Estimates, from a fitted model

Columns: ML-estimated elastic constant C12 [gigapascals]; ML-estimated thermal conductivity [W/(m K)]; ML-estimated modulus of compression [GPa]; ML-estimated Young's modulus [GPa]; ML-estimated Debye temperature θ_D [K]
CrGeIr2 | 187 8.3 250 224 270
MnAsPt2 | 140 10.8 160 94 190